NiAl(110) on BaO(001) (rock salt structure) was studied in ML-r²SCAN+rVV10 (remark: this method failed a lab check), where its work of separation equals 1.02 J/m².
Fddd TiSi2(111) on Ia-3 Tm2O3(110) was studied in ML-r²SCAN+rVV10 (remark: this method failed a lab check), where its work of separation equals 1.26 J/m².
Within ML-r²SCAN, Y2Tm6SiGe3O20 in P-1 (remark: without LO-TO splitting) is found to have a highest zone-center phonon of 921 cm⁻¹.
Within ML-r²SCAN+rVV10, a dilute Ag solute in Se in R-3m is found to have a heat of solution from its element of 0.10 eV.
Within ML-HSE06, Li5SnRuO6 in C2/m, no. 12 is found to have an estimated band gap of 2.20 eV.
Within ML-r²SCAN with HSE06 band edges, Tm on Au's site in Cs2KAuO2 in P42/mnm (in the growth that favours it most) (remark: further charges may be stable) is found to have a formation energy with Fermi level in mid gap of 5.01 eV.
Pd2ZrGa5 in I4/m, no. 87 was studied in ML-r²SCAN, where its estimated band gap equals 0.00 eV.
Within ML-r²SCAN, YHfNi2Al4 (104) in Amm2, no. 38 is found to have a work function of 4.01 eV.